Approximate values from a learned model for materials that may not exist (not calculations):

## a-AsSbTe (atomic ratio As:Sb:Te = 15:56:29)
ML-HSE results
remark: a learned potential made the glass
estimated gap without tail states: 1.15 eV

## amorphous Si64Al30Ti6 oxynitride with 23% N
ML-r²SCAN results
remark: a learned potential made the glass
estimated gap with tail states: 2.41 eV

## a-Si–La–O–N (30 at.% Si, 6.1 at.% La, 53 at.% O and 10.9 at.% N)
ML-r²SCAN results
remark: a learned potential made the glass
estimated gap with tail states: 3.61 eV

## a-GaGeAsTeSe (atomic ratio Ga:Ge:As:Te:Se = 9:20:42:25:4)
ML-HSE results
remark: a learned potential made the glass
estimated gap without tail states: 1.51 eV

## a-AsSeS (atomic ratio As:Se:S = 11:68:21)
ML-HSE results
remark: a learned potential made the glass
estimated gap without tail states: 2.34 eV

## a-Ti$_{13.2}$Al$_{13.5}$Si$_{8.9}$O$_{64.4}$
ML-HSE results
remark: a learned potential made the glass
estimated gap with tail states: 4.31 eV

## a-GaGeTe (atomic ratio Ga:Ge:Te = 15:12:73)
ML-r2SCAN+D3 results
remark: a learned potential made the glass
estimated gap without tail states: 0.95 eV

## amorphous As36Ga10Se54
ML-HSE results
remark: a learned potential made the glass
estimated gap without tail states: 2.07 eV

## a-Al$_{19.6}$Sc$_{12}$Y$_{8.4}$O$_{60}$
ML-HSE results
remark: a learned potential made the glass
estimated gap with tail states: 5.27 eV

## a-Si–Mg–O–N (31.7 at.% Si, 5.2 at.% Mg, 52.4 at.% O and 10.7 at.% N)
ML-HSE results
remark: a learned potential made the glass
estimated gap with tail states: 4.84 eV

## a-Si$_{23.6}$Al$_{8.3}$Ti$_{2.8}$O$_{65.3}$
ML-r²SCAN results
remark: a learned potential made the glass
estimated gap with tail states: 3.31 eV

## amorphous Sb70Al24Ti6 oxide
ML-HSE results
remark: a learned potential made the glass
estimated gap with tail states: 3.70 eV

## amorphous Ge57Ga10Se26S7
ML-r2SCAN+D3 results
remark: a learned potential made the glass
estimated gap without tail states: 1.37 eV

## amorphous Si81Al19 oxide
ML-HSE results
remark: a learned potential made the glass
estimated gap with tail states: 6.12 eV

## a-SiSe (atomic ratio Si:Se = 39:61)
ML-HSE results
remark: a learned potential made the glass
estimated gap without tail states: 2.87 eV

## amorphous As55Se45
ML-HSE results
remark: a learned potential made the glass
estimated gap without tail states: 2.03 eV

## a-Ge$_{16}$Y$_{13.9}$Ti$_{5.7}$O$_{64.3}$
ML-HSE results
remark: a learned potential made the glass
estimated gap with tail states: 4.68 eV

## amorphous Si67La23Mg10 oxide
ML-HSE results
remark: a learned potential made the glass
estimated gap with tail states: 5.75 eV

## amorphous Ge21Se25Te54
ML-r2SCAN+D3 results
remark: a learned potential made the glass
estimated gap without tail states: 1.10 eV

## a-Si–Sr–O–N (24.8 at.% Si, 13.9 at.% Sr, 57 at.% O and 4.3 at.% N)
ML-r²SCAN results
remark: a learned potential made the glass
estimated gap with tail states: 3.77 eV

## a-GeAsSeS (atomic ratio Ge:As:Se:S = 28:23:18:31)
ML-HSE results
remark: a learned potential made the glass
estimated gap without tail states: 2.17 eV

## a-Si–Sr–O–N (33.2 at.% Si, 3.7 at.% Sr, 49.2 at.% O and 13.9 at.% N)
ML-HSE results
remark: a learned potential made the glass
estimated gap with tail states: 4.57 eV

## amorphous Al78Si18Mg4 oxide
ML-r²SCAN results
remark: a learned potential made the glass
estimated gap with tail states: 4.22 eV

## amorphous Al79Sc17Ta4 oxide
ML-r²SCAN results
remark: a learned potential made the glass
estimated gap with tail states: 4.13 eV